Surrogate-model predictions

Task: estimate the ML-r²SCAN+rVV10 result for Fm3̄m Cu (110) with a P6/mmm ZrB₂ (112̄0) overlayer.
Answer: work of separation (WoS) 3.81 J/m^2

Task: estimate the ML-r²SCAN+rVV10 result for Im3̄m Ta (110) with a Fm3̄m Fe₃Al (100) overlayer.
Answer: work of separation (WoS) 4.33 J/m^2

Task: estimate the ML-r²SCAN+rVV10 result for P6₃/mmc K₃Bi (0001) with a Pm3̄m TmTl (111) overlayer (remark: this method failed a lab check: work of separation).
Answer: work of separation (WoS) 0.75 J/m^2

Q: What does ML-r²SCAN+rVV10 give for P2₁/c TaON (100) with a P6₃/mmc Hf (101̄0) overlayer (remark: this method failed a lab check: work of separation)?
A: The work of separation (WoS) is 3.15 J/m^2.

Q: What does ML-r²SCAN+rVV10 give for I4/mcm Mo5Ge3(100) on P42/nmc ZrO2(001) (remark: this method failed a lab check: work of separation)?
A: The work of separation (WoS) is 1.52 J/m^2.

Task: estimate the ML-r²SCAN+rVV10 result for Ccce AuSn₄ (010) with an I4/mmm TiH₂ (112) overlayer.
Answer: work of separation (WoS) 1.28 J/m^2

Q: What does ML-r²SCAN+rVV10 give for P6₃/mmc Ti₃SiC₂ (0001) with a P4₂/mnm MoO₂ (100) overlayer?
A: The work of separation (WoS) is 4.32 J/m^2.

Task: estimate the ML-r²SCAN+rVV10 result for Pb(001) on HfO2(−111) (baddeleyite structure) (remark: this method failed a lab check: a work of adhesion's change between two substrates).
Answer: interfacial cleavage energy 0.49 J/m^2